{"compound": "monolayer PbI2 on CuZn(110)", "method": "ML-r²SCAN+rVV10 with HSE06 band edges", "remark": "this method failed a lab check", "electron barrier [eV]": 0.25}
{"compound": "monolayer HfS2/MoSi2 (110)", "method": "ML-r²SCAN+rVV10 with HSE06 band edges", "remark": "this method failed a lab check", "electron barrier [eV]": 0.27}
{"compound": "monolayer BiOCl/Nb (110)", "method": "ML-r²SCAN+rVV10 with HSE06 band edges", "remark": "this method failed a lab check", "electron barrier [eV]": -0.45}
{"compound": "monolayer MoSSe (Se side down)/Cu3Au (111)", "method": "ML-r²SCAN+rVV10 with HSE06 band edges", "remark": "this method failed a lab check", "electron barrier [eV]": 0.76}
{"compound": "monolayer MoSSe (Se side down) on NbSe2", "method": "ML-r²SCAN+rVV10 with HSE06 band edges", "remark": "this method failed a lab check", "electron barrier [eV]": 1.73}
{"compound": "monolayer phosphorene/NbC (100)", "method": "ML-r²SCAN+rVV10 with HSE06 band edges", "remark": "this method failed a lab check", "electron barrier [eV]": 0.17}
{"compound": "monolayer HfSe2 on Hf(10-10)", "method": "ML-r²SCAN+rVV10 with HSE06 band edges", "remark": "this method failed a lab check", "electron barrier [eV]": 0.26}
{"compound": "monolayer HfS2 on TiTe2", "method": "ML-r²SCAN+rVV10 with HSE06 band edges", "remark": "this method failed a lab check", "electron barrier [eV]": 0.29}
{"compound": "monolayer α-In2Se3 (tetrahedral In down)/Cu (111)", "method": "ML-r²SCAN+rVV10 with HSE06 band edges", "remark": "this method failed a lab check", "electron barrier [eV]": 0.28}
{"compound": "monolayer GeS on Pd(111)", "method": "ML-r²SCAN+rVV10 with HSE06 band edges", "remark": "this method failed a lab check", "electron barrier [eV]": 1.07}
{"compound": "monolayer α-In2Se3 (octahedral In down) on VN(100)", "method": "ML-r²SCAN+rVV10 with HSE06 band edges", "remark": "this method failed a lab check", "electron barrier [eV]": -0.50}
{"compound": "monolayer ZrSe3/TaC (100)", "method": "ML-r²SCAN+rVV10 with HSE06 band edges", "remark": "this method failed a lab check", "electron barrier [eV]": 0.37}
{"compound": "monolayer MoSi2N4/Pt (111)", "method": "ML-r²SCAN+rVV10 with HSE06 band edges", "remark": "this method failed a lab check", "electron barrier [eV]": 1.39}
{"compound": "monolayer MoSSe (Se side down)/RhTe2", "method": "ML-r²SCAN+rVV10 with HSE06 band edges", "remark": "this method failed a lab check", "electron barrier [eV]": 1.19}
{"compound": "monolayer ZrSe3 on Ir(100)", "method": "ML-r²SCAN+rVV10 with HSE06 band edges", "remark": "this method failed a lab check", "electron barrier [eV]": 0.21}
{"compound": "monolayer Bi2Te3/Cd (0001)", "method": "ML-r²SCAN+rVV10 with HSE06 band edges", "remark": "this method failed a lab check", "electron barrier [eV]": -0.80}
{"compound": "monolayer PtTe2/Re (10-10)", "method": "ML-r²SCAN+rVV10 with HSE06 band edges", "remark": "this method failed a lab check", "electron barrier [eV]": 1.15}
{"compound": "monolayer PtTe2/In (101)", "method": "ML-r²SCAN+rVV10 with HSE06 band edges", "remark": "this method failed a lab check", "electron barrier [eV]": 0.60}
{"compound": "monolayer MoSSe (Se side down)/graphite", "method": "ML-r²SCAN+rVV10 with HSE06 band edges", "remark": "this method failed a lab check", "electron barrier [eV]": 0.88}
{"compound": "monolayer ZrSe3/NbSe2", "method": "ML-r²SCAN+rVV10 with HSE06 band edges", "remark": "this method failed a lab check", "electron barrier [eV]": 0.98}
{"compound": "monolayer TiS3/Ga (010)", "method": "ML-r²SCAN+rVV10 with HSE06 band edges", "remark": "this method failed a lab check", "electron barrier [eV]": 0.18}
{"compound": "monolayer WSi2N4/PtTe2", "method": "ML-r²SCAN+rVV10 with HSE06 band edges", "remark": "this method failed a lab check", "electron barrier [eV]": 1.36}
{"compound": "monolayer SnS2/Rh (100)", "method": "ML-r²SCAN+rVV10 with HSE06 band edges", "remark": "this method failed a lab check", "electron barrier [eV]": 0.68}
{"compound": "monolayer PtSe2/VSe2", "method": "ML-r²SCAN+rVV10 with HSE06 band edges", "remark": "this method failed a lab check", "electron barrier [eV]": 1.00}
{"compound": "monolayer SnSe2/Al (110)", "method": "ML-r²SCAN+rVV10 with HSE06 band edges", "remark": "this method failed a lab check", "electron barrier [eV]": 0.43}
{"compound": "monolayer Bi2Te3/Tl (0001)", "method": "ML-r²SCAN+rVV10 with HSE06 band edges", "remark": "this method failed a lab check", "electron barrier [eV]": -0.85}
{"compound": "monolayer GaS/VN (100)", "method": "ML-r²SCAN+rVV10 with HSE06 band edges", "remark": "this method failed a lab check", "electron barrier [eV]": 0.40}
{"compound": "monolayer WSe2/Cr (110)", "method": "ML-r²SCAN+rVV10 with HSE06 band edges", "remark": "this method failed a lab check", "electron barrier [eV]": 0.79}
{"compound": "monolayer WSi2N4/Rh (111)", "method": "ML-r²SCAN+rVV10 with HSE06 band edges", "remark": "this method failed a lab check", "electron barrier [eV]": 1.37}
{"compound": "monolayer GaSe/Mo (110)", "method": "ML-r²SCAN+rVV10 with HSE06 band edges", "remark": "this method failed a lab check", "electron barrier [eV]": 0.95}
{"compound": "monolayer SnSe/RuO2 (110)", "method": "ML-r²SCAN+rVV10 with HSE06 band edges", "remark": "this method failed a lab check", "electron barrier [eV]": 0.99}
{"compound": "monolayer SnO/Ta (111)", "method": "ML-r²SCAN+rVV10 with HSE06 band edges", "remark": "this method failed a lab check", "electron barrier [eV]": 1.83}